Calculated results with some random noise added

HfSiO4 in I41/amd, N on O's site next to a vacancy of O
functional: approximate DFT-HSE06
binding energy (neutral pair from neutral constituents, positive if bound): 1.07 eV

monoclinic HfO2 in P21/c, complex of In at the Hf position and La at the Hf position
functional: approximate DFT-HSE06
binding energy (In_Hf′ + La_Hf′ → (In_Hf-La_Hf)′′, positive if bound): -0.16 eV

alpha-Al2O3 in R-3c, N on O's site next to N on O's site
functional: approximate DFT-HSE06
remark: the host may rearrange around N_O–N_O(+3)
binding energy (N_O^• + N_O^•• → (N_O-N_O)^•••, positive if bound): 2.64 eV

Si-I, complex of substitutional Zn and a Li interstitial
functional: approximate DFT-HSE06
binding energy (n-type limit, EF = Ec, positive if bound): 1.35 eV

4H-SiC in P63mc, complex of Si on the C site and the C self-interstitial
functional: approximate DFT-HSE06
remark: at or just beyond a band edge in HSE06
trap level Et − Ev (0/-2): 3.13 eV

β-Ga2O3, complex of Ca at the Ga position and Li at the Ga position
functional: approximate DFT-HSE06
binding energy (Ca_Ga′ + Li_Ga^• → (Ca_Ga-Li_Ga)^×, positive if bound): 1.72 eV

monoclinic ordered Hf0.5Zr0.5O2 in Pc, complex of La at the Hf position and Y at the Zr position, alloy in an ordered configuration
functional: approximate DFT-HSE06
remark: the host may rearrange around La_Hf–Y_Zr(+2); the host may rearrange around La_Hf–Y_Zr(+1)
trap level Et − Ev (+2/+1): 0.36 eV

wurtzite GaN in P63mc, Al on Ga's site next to interstitial F
functional: approximate DFT-HSE06
remark: Al_Ga–F_i can rearrange into a lower defect
trap depth Ec − Et (+1/-1): 2.04 eV

tetragonal ZrSiO4 in I41/amd, complex of Al at the Si position and Al at the Si position
functional: approximate DFT-HSE06
trap level Et − Ev (0/-2): 1.43 eV

InGaZnO4 in P2/m, N on O's site, an ordered alloy
functional: approximate DFT-HSE06
remark: N_O(+5) may not be converged; N_O(+4) may not be converged
trap level Et − Ev (+5/+4): -0.21 eV

W in Im-3m, Sn migration by the vacancy mechanism, bcc, on W's site, paired with a vacancy of W
functional: approximate DFT-r2SCAN
barrier to long-range migration in three dimensions: 2.41 eV

zinc-blende Si0.5Ge0.5 in F-43m, complex of P at the Ge position and P at the Si position, alloy in an ordered configuration
functional: approximate DFT-HSE06
remark: P_Ge–P_Si(+2) can rearrange into a lower defect; P_Ge–P_Si can rearrange into a lower defect; P_Si(+1) can rearrange into a lower defect
binding energy (P_Ge^• + P_Si^• → (P_Ge-P_Si)^••, positive if bound): -0.69 eV

BN in F-43m, C on B's site next to O on N's site
functional: approximate DFT-HSE06
binding energy (C_B′ + O_N^× → (C_B-O_N)′, positive if bound): 2.26 eV

fluorite-type CaF2 in Fm-3m, Be_i migration, +2 charge state
functional: approximate DFT-HSE06
barrier to long-range migration in three dimensions: 0.63 eV

2H-MoS2 in P63/mmc, complex of N at the S position and Ta at the Mo position
functional: approximate DFT-HSE06
binding energy (N_S^× + Ta_Mo′ → (N_S-Ta_Mo)′, positive if bound): 0.32 eV

zinc-blende ZnTe in F-43m, In_i migration, +3 charge state
functional: approximate DFT-r2SCAN
remark: In r2SCAN a form with the displaced host atom further from the guest, or the host further rearranged, lies up to 0.9 eV below the lowest compact form
barrier to long-range migration in three dimensions: 1.17 eV

rutile (TiO2), complex of Ga at the Ti position and an O monovacancy
functional: approximate DFT-HSE06
remark: sensitive to the host's soft mode
binding energy (Ga_Ti′ + V_O^•• → (Ga_Ti-V_O)^•, positive if bound): 0.24 eV

rhombohedral AlLaO3, complex of Hf at the Al position and N at the O position
functional: approximate DFT-HSE06
remark: Hf_Al–N_O(+4) has rearranged away from the named sites; Hf_Al–N_O(+4) may not be converged
trap level Et − Ev (+4/+2): 0.85 eV

hexagonal La2O3 in P-3m1, complex of Si at the La position and Zr at the La position
functional: approximate DFT-HSE06
remark: the host may rearrange around Si_La–Zr_La(+3)
binding energy (Si_La^• + Zr_La^• + h⁺ → (Si_La-Zr_La)^•••, positive if bound): 0.37 eV

wurtzite AlN, complex of Y at the Al position and a N monovacancy
functional: approximate DFT-HSE06
trap level Et − Ev (+2/+1): 1.38 eV

Si2N2O in Cmc21, C on N's site next to a vacancy of N
functional: approximate DFT-HSE06
remark: C_N–v_N(+1) can rearrange into a lower defect; C_N–v_N can rearrange into a lower defect
trap level Et − Ev (+2/+1): 0.34 eV

zincite (ZnO), complex of Ag at the Zn position and S at the O position
functional: approximate DFT-HSE06
remark: the host may rearrange around S_O(+2)
binding energy (Ag_Zn^• + S_O^•• → (Ag_Zn-S_O)^•••, positive if bound): 1.96 eV

rutile SnO2 in P42/mnm, complex of Ta at the Sn position and Zn at the Sn position
functional: approximate DFT-HSE06
binding energy (Ta_Sn^• + Zn_Sn′′ → (Ta_Sn-Zn_Sn)′, positive if bound): 1 eV

bulk 2H-WS2 in P63/mmc, Au_i migration, +1 charge state
functional: approximate DFT-r2SCAN
remark: r2SCAN's barrier changed by -0.10 eV from the smaller supercell to the larger, so it may not be converged in the cell's size
migration barrier in the (0 0 1) plane: 0.14 eV